Surrogate-model predictions

ML-r2SCAN+rVV10 run on Pt(111) on B-type pentoxide-type Ta2O5(111) (remark: this method failed a lab check: a work of adhesion's change between two substrates) finished: work of separation = 1 J/m²
ML-r2SCAN+rVV10 run on Pm-3m HoHg(111) on P63/mmc WB2(0001) finished: work of separation = 3.6 J/m²